{"formula": "BaTe4O9", "sg": "C2/c", "case": "F on O's site, in the growth that favours it most", "xc": "ML-r2SCAN with HSE06 band edges", "remark": "further charges may be stable", "formation energy with the Fermi level at midgap [eV]": 0.7}
{"formula": "CdSiAsP", "sg": "Cc", "case": "point defect Se_As, growth conditions giving the lowest defect formation energy", "xc": "ML-r2SCAN with HSE06 band edges", "remark": "further charges may be stable", "formation energy with the Fermi level at midgap [eV]": 0.9}
{"formula": "HgCdSeS", "sg": "R3m", "case": "Li on Hg's site, in the growth that favours it most", "xc": "ML-r2SCAN+rVV10 with HSE06 band edges", "remark": "further charges may be stable", "formation energy with the Fermi level at midgap [eV]": 0.4}
{"formula": "Y2OSe2", "sg": "P21/c", "case": "interstitial O, in the growth that favours it most", "xc": "ML-r2SCAN with HSE06 band edges", "remark": "further charges may be stable", "formation energy with the Fermi level at midgap [eV]": 1.6}